Crystal & Symmetry & System & Method & Remark & Result \\
\hline
rhombohedral Ca$_3$Pd$_2$ & R-3 & - & ML-r2SCAN meta-GGA & - & electron-phonon resistivity at 300 K 19.0 μΩ-cm \\
Ge$_{55}$Se$_{45}$ glass & - & - & ML-r2SCAN+D3 & a learned potential made the glass & formation energy -0.08 eV atom⁻¹ \\
ScNbO$_4$(110) [P2/c]/Zn$_2$SnO$_4$(001) [Imma] [spinel (100)] heterojunction & - & - & ML-r2SCAN+rVV10 with HSE06 band edges & - & E$_v$(ScNbO$_4$) - E$_v$(Zn$_2$SnO$_4$) -1.03 eV \\
amorphous Ta53Si36Hf11 oxide & - & - & ML-r2SCAN+rVV10 & a learned potential made the glass & formation energy -3.06 eV atom⁻¹ \\
RhLa & Pm-3m & (211) surface & ML-r2SCAN meta-GGA & - & WF 2.67 eV \\
orthorhombic Nb$_3$TcSi$_8$ & C222 & (110) surface & ML-r2SCAN meta-GGA & - & WF 4.30 eV \\
orthorhombic GaNi$_{14}$O & Cmcm & - & ML-r2SCAN meta-GGA & - & average linear thermal expansivity at T = 300 K 12.1 10⁻⁶/K \\
monoclinic PdS$_2$ & C2/c & neutral missing S atom (v$_{S}$), sulfur-rich environment & ML-r2SCAN meta-GGA & - & formation enthalpy 1.96 eV \\
S$_{46}$Se$_{39}$As$_{15}$ glass & - & - & ML-r2SCAN+rVV10 & a learned potential made the glass & Young's modulus E 11.3 GPa \\
Fm-3m NaBr(100) on Fddd Ag2SO4(001) & - & - & ML-r2SCAN+rVV10 & this method failed a lab check & work of separation W$_{sep}$ 0.51 J m-2 \\
Os(0001)–rhombohedral perovskite-type LaAlO$_3$(10−14) interface & - & - & ML-r2SCAN+rVV10 with HSE06 band edges & - & electron Schottky barrier 1.89 eV \\
Nb$_{51}$Ni$_{44}$Zr$_5$ glass & - & - & ML-r2SCAN meta-GGA & a learned potential made the glass & formation energy -0.04 eV atom⁻¹ \\
amorphous Ti68Ni32 oxide & - & - & ML-r2SCAN+rVV10 & a learned potential made the glass & Young's modulus E 122 GPa \\
trigonal TlAl$_{15}$Sn$_8$O$_{32}$ & P3$_1$21 & (10-10) surface, from the bulk band edges & ML-r2SCAN meta-GGA & - & ionisation energy 5.95 eV \\
monoclinic NaFeF$_4$ & P2$_1$/c & - & ML-r2SCAN+U & - & effective mass of holes 11.1 m₀ \\
GeO$_2$-doped SiO$_2$ glass (24 mol% GeO$_2$) & - & - & ML-r2SCAN+rVV10 & a learned potential made the glass & density 2.57 g cm⁻³ \\